orthorhombic CaGa2O6Ru (Pbam) by ML-r2SCAN -> paramagnetic Curie–Weiss temperature -95 K
tetragonal Cr2FeNi3O12Rh3 (I-42m) by ML-r2SCAN+U shifted to the HSE06 gap -> direct absorption onset at α = 10 μm⁻¹ 2.66 eV
LaV4In3O16 (Pm) by ML-r2SCAN+U shifted to the HSE06 gap -> Δn at 589 nm 0.087
orthorhombic Ag2SiZr (Cmcm) by ML-r2SCAN -> visible light transmission (VLT) through a 10 nm film 21.6 %
rhombohedral Cl2Re3Te4Tl (R3) by ML-r2SCAN+rVV10 shifted to the HSE06 gap -> ideal solar cell efficiency η (thickness L = 0.5 μm, direct absorption) 22.5 %
hexagonal MgOY2 (P6_3/mmc) by ML-r2SCAN -> optical reflectivity R at 650 nm 54.2 %
monoclinic Mn2NiSe4 (C2/m) by ML-r2SCAN -> Drude plasma energy (maximum over directions) 2.93 eV
Zr8Ir (P-3m1) by ML-PBEsol -> total DOS at the Fermi energy 1.30 per eV per atom
orthorhombic CuSScSe2Sn (Cmcm) by ML-r2SCAN -> frequency of the highest longitudinal optical (LO) mode at the Γ point 312 cm^-1
olivine GeMn2S4 by ML-r2SCAN -> mean vibrational frequency 206 cm^-1
RbY2AsTe2 (P-3m1) by ML-r2SCAN+rVV10 -> elastic modulus 72 GPa
orthorhombic F4Rb2Zn (Pnma) by ML-r2SCAN -> mean sound speed 1.95 km s⁻¹
triclinic Bi3HoPb2S8 (P1) by ML-r2SCAN+rVV10 -> hole effective mass along c 0.90 mₑ
Sr7Ca16BeBr48 (P31m) by ML-r2SCAN0 -> crystal density 3.34 g/cc
BaLaPt8B2 (P6/mmm) by ML-r2SCAN -> total DOS at the Fermi energy 0.289 per eV per atom
monoclinic AsLaP (C2) by ML-r2SCAN -> polaronic hole mass 0.51 mₑ
tetragonal CuPd9Ta2 (P4/mmm) by ML-r2SCAN -> α_s (opaque sample) 39.7 %
triclinic Ir6MnO18W3 (P-1) by ML-r2SCAN -> μ_0M 0.030 T
monoclinic CoCu2SeSiTe3 (Cm), at 300 K by ML-r2SCAN+rVV10 -> LTC along the c-axis 5.9 W/mK
hexagonal Ge2LaPd4Sr (P-6m2) by ML-r2SCAN -> bulk modulus B 72 GPa
Rb2GaSb2 (Pnma) by ML-r2SCAN+rVV10 shifted to the HSE06 gap -> long-wavelength birefringence 0.64
triclinic AlF6NaSr (P1) by ML-r2SCAN shifted to the HSE06 gap -> direct absorption coefficient at 589 nm 0.0 per μm
orthorhombic FeSr10W4Zn6 (Imm2) by ML-r2SCAN -> optical reflectivity R at 550 nm 50.7 %
tetragonal Au2MgZn (P4/mmm) by ML-r2SCAN -> elastic modulus 81 GPa
orthorhombic CaCl5CsK2 (Immm) by ML-r2SCAN+rVV10 -> hole density-of-states effective mass 8.1 mₑ
TiHf6V (Cmmm) by ML-r2SCAN -> total magnon bandwidth W_mag 150 meV
SrBi2O4 (Pnma) by ML-r2SCAN+U and HSE06 -> IR intensity summed over all modes 5967 km/mol
triclinic BaGa2GeS6 (P1) by ML-r2SCAN + spin-orbit coupling -> spin splitting ΔE_VB 4.06 meV
monoclinic MoO6Sr2U (P2_1/c) by ML-r2SCAN+U -> paramagnetic Curie–Weiss temperature -27 K
La5U5CuAgTe2Se2 (I4/mmm) by ML-r2SCAN -> crystal density 8.90 g/cc
Pb2CdTeO6 (C2/c) by ML-HSE06 -> estimated band gap with SOC 3.28 eV
HgZnTe2 (P-4m2), at 300 K by ML-r2SCAN+rVV10 -> LTC along the c-axis 1.16 W/mK